Learned estimates of DFT results for possibly hypothetical materials

ML-r2SCAN predicts that InP(110) contacted by MgLa has an interface energy of -2.3 J/m². ML-r²SCAN+rVV10 gives amorphous Zn51W33Ge16 oxide (remark: a learned potential made the glass) a density of 5.7 g/cm³. ML-HSE06 predicts that YMg3N3 [P63/mmc] has an estimated band gap of 2.7 eV. ML-RPBE gives a (114) slab of tetragonal LaRh2GaGe (lanthanum rhodium gallium germanide) [P4/nmm, No. 129] an adsorption energy of O by RPBE of -0.8 eV.